Output of a DFT surrogate for possibly hypothetical materials (not simulated directly)

| compound | method | result |
|---|---|---|
| CaHBr(001)/MgTa2O6(100) interface | ML-r2SCAN+rVV10 with HSE06 band edges | conduction band lineup (CaHBr measured from MgTa2O6) 2.3 eV |
| Ca3BiN(100)/YScO3(110) interface | ML-r2SCAN+rVV10 with HSE06 band edges | conduction band lineup (Ca3BiN measured from YScO3) -1.4 eV |
| Y2Ti2O7(110)/tetragonal HfO2(100) interface | ML-r2SCAN+rVV10 with HSE06 band edges | conduction band lineup (Y2Ti2O7 measured from HfO2) -2.2 eV |
| B6O(01-12)/RbCaF3(110) interface | ML-r2SCAN+rVV10 with HSE06 band edges | conduction band lineup (B6O measured from RbCaF3) -0.9 eV |